Surrogate-model predictions

Q: What does ML-DFT-r2SCAN give for vacancy-assisted diffusion of substitutional phosphorus on oxygen sites in hafnium dioxide (HfO2) (P21/c) (monoclinic, q=-1)?
A: The migration barrier is 3.1 eV.

Q: What does surrogate DFT-HSE06 give for the germanium-palladium pair (GeSi–PdSi) in 4H-carborundum (P63mc)?
A: The binding energy (positive if they attract) (Ge_Si(0) + Pd_Si(-2) → Ge_Si–Pd_Si(-2)) is -0.11 eV.

Task: estimate the ML-estimated DFT-HSE06 result for Ta on Al's site next to interstitial N in alpha-Al2O3 (R-3c).
Answer: binding energy (positive if they attract) (Ta_Al(0) + N_i(-1) → Ta_Al–N_i(-1)) 1.13 eV